{"formula": "V₂ZrHfF₁₂", "sg": "Cmcm, #63", "xc": "ML-r2SCAN+U", "vibrational Helmholtz energy A_vib at 200 K [meV/atom]": 37.5}
{"formula": "In₈Mg₇ZnF₄₀", "sg": "P1̄, #2", "xc": "ML-r²SCAN", "elastic modulus (E) [GPa]": 109}
{"formula": "Sc₂GeTe₄", "sg": "C2/m, #12", "case": "W_{Ge}", "xc": "ML-r2SCAN+rVV10 with HSE06 band edges", "remark": "further charges may be stable", "E_CBM - E(0/-1) [eV]": 0.22}
{"formula": "GaZrSi₅C₃N₅", "sg": "P2₁, #4", "case": "Ga_{C}", "xc": "ML-DD-RSH-CAM", "remark": "further charges may be stable", "E_CBM - E(0/-1) [eV]": 1.33}